Throughout this document, values are a machine-learned model's estimates of what the named functional would produce, not calculations or measurements. Some random noise has been added.

Method: ML-predicted r2SCAN+rVV10; property: interfacial work of separation; structure: the Co(0001)/WSi$_{2}$(001) stack with F at a coverage of 0.42 ML between the layers (remark: this method has passed no lab check, and failed one on pairs that react); value: 1.8 J/m2.
Modelling the Sn_Si substitutional defect located at the Si(111)/Pd$_{2}$Ge (Fe2P type) boundary (remark: an idealized interface) with ML-predicted r²SCAN, one finds that the minimum segregation energy (interface minus semiconductor interior, at the most favourable site) is -0.19 eV.
Based on ML-predicted HSE06, the E$_{b}$ (energy released on pairing) for neutral defects for the (H$_\text{i}$–Pd$_\text{i}$) defect complex in c-boron nitride is estimated at about 3.1 eV.
According to ML-predicted r2SCAN+rVV10, the impurity-modified work of separation for Cr(110) deposited over 4.0 N atoms per square nanometre on baddeleyite-structured ZrO$_{2}$(111) (remark: this method failed a lab check: a work of adhesion's change between two substrates) equals 1.3 J/m2.
